Ca₃AsN (001)/Ge (100) junction; ML-r2SCAN+rVV10 with HSE06 band edges; valence band offset ΔE_v (positive if lower in the substrate): -0.5 eV
monoclinic Al₃AuNb₂(012) surface [Pm]; ML-r²SCAN; workfunction: 4.5 eV
La2Zn3InSi4 [P-4m2]; ML-r²SCAN; B_0: 82 GPa
tetragonal B₂Mn₅Pr(113) surface [P4/mmm]; an ML model of the study of adsorption in HSE06+D4 (starting from r2SCAN's structures); H adsorption energy (HSE06+D4): -1.0 eV
TiS on an AlGaN₂ (000-1) substrate; ML-r²SCAN; γ_int: -0.2 J/m^2
rhombohedral Mn₃O₁₈W₃Y₂ [R-3c]; ML-r2SCAN+rVV10; shear modulus G: 56 GPa
Sr2CuSi2O7 [P-421m], Cu and Si on each other's sites, charge: 0; ML-r²SCAN; ΔE for site exchange of a nearby atom pair: 2.2 eV
triclinic F₂MnORb [P-1]; ML-HSE; optical dielectric constant: 2.7